Task: estimate the ML-r2SCAN meta-GGA result for a (10-14)-oriented NaSc(ThN2)2 surface in R-3m, No. 166.
Answer: surface energy 0.83 J/m²

Task: estimate the ML-r2SCAN+rVV10 result for Al2SbP in I-42d (at 300 K).
Answer: isotopically pure lattice thermal conductivity 34 W/(m K)

Q: What does ML-HSE06 hybrid DFT give for a (010)-oriented Ba2TiTe4 surface in P21/m, No. 11 (from the bulk band edges)?
A: The ionization potential is 5.60 eV.

Q: What does ML-r2SCAN+rVV10 with HSE06 band edges give for orthorhombic ZnO2H2(001) on a trigonal AlPO4(10-10) substrate?
A: The valence offset (film less substrate) is 2.15 eV.

Q: What does ML-r2SCAN meta-GGA give for a (0001)-oriented Sr4PdRhAu surface in R3m, No. 160?
A: The surface energy is 0.42 J/m².

Task: estimate the ML-r2SCAN with HSE06 band edges result for Ir2P on top of GaN(000-1) (remark: this method failed a lab check).
Answer: electron barrier 0.84 eV

Q: What does ML-r2SCAN meta-GGA give for a-B30Ni51Ti19 (remark: a learned potential made the glass)?
A: The density is 6.98 g/cm³.

Task: estimate the ML-r2SCAN meta-GGA result for WSn in Pmma, No. 51.
Answer: resistivity at 300 K 35.4 μΩ cm

Q: What does ML-r2SCAN meta-GGA give for SrCaF4 in P-31m, No. 162?
A: The mean electron mass is 0.56 electron masses.

Q: What does ML-r2SCAN+rVV10 give for Al6Sb4Au6Se15S3 in P-1, No. 2 (remark: without LO-TO splitting)?
A: The top optical phonon is 472 cm⁻¹.

Q: What does ML-r2SCAN+rVV10 give for a (001)-oriented Y2MgPo4 surface in Pnma, No. 62?
A: The ionization potential is 5.41 eV.

Task: estimate the ML-r2SCAN+rVV10 result for Mo(110) on top of V-terminated VB2(0001) (remark: this method failed a lab check).
Answer: work of separation 5.78 J/m²

Q: What does ML-r2SCAN meta-GGA give for the crystalline Hf3Re/amorphous Al2O3 interface, with 4.5 O/nm² at the interface (remark: a learned potential made the glass)?
A: The unrelaxed work of separation is 3.22 J/m².

Task: estimate the ML-r2SCAN meta-GGA result for BiSbS4 in C2/m, No. 12.
Answer: static permittivity 31.8

Task: estimate the ML-evGW0 result for C6N16 in P63/m, No. 176.
Answer: predicted band gap 5.59 eV

Task: estimate the ML-r2SCAN+U+rVV10 result for TlCuNi2F7 in C2/c, No. 15.
Answer: energy of formation -2.08 eV per atom

Task: estimate the ML-r2SCAN meta-GGA result for Sr3Zn3Si in P-4m2, No. 115.
Answer: plasma frequency 2.69 eV

Task: estimate the ML-r2SCAN meta-GGA result for the crystalline TiAlN2/amorphous HfSiO4 interface (remark: a learned potential made the glass).
Answer: unrelaxed work of separation 1.42 J/m²

Task: estimate the ML-r2SCAN+rVV10 with HSE06 band edges result for Sn incorporated on the In sublattice (Sn_In) in AgInTe2 in I-42d, No. 122 (remark: further charges may be stable).
Answer: transition level above valence band (+1/0) 0.82 eV

Task: estimate the ML-r2SCAN meta-GGA result for a neutral Ni vacancy defect (Vac_Ni) in TiNi2Pt in P4/mmm, No. 123 (μ_Ni at the Ni-rich limit).
Answer: defect formation energy 1.73 eV

Task: estimate the ML-r2SCAN meta-GGA result for a (110)-oriented SrZnF4 surface in Cmc21, No. 36 (from the bulk band edges).
Answer: ionization potential 7.20 eV

Task: estimate the ML-r2SCAN meta-GGA result for a (001)-oriented MgAuZn2 surface in P-42m, No. 111.
Answer: work function 4.07 eV

Task: estimate the ML-RPBE result for a (301)-oriented Pd4La4Bi surface in I4/mmm, No. 139.
Answer: adsorption energy of CO by RPBE -1.11 eV

Q: What does ML-r2SCAN meta-GGA give for Tm2TiGaAgO7 in Pnma, No. 62?
A: The electronic permittivity is 4.69.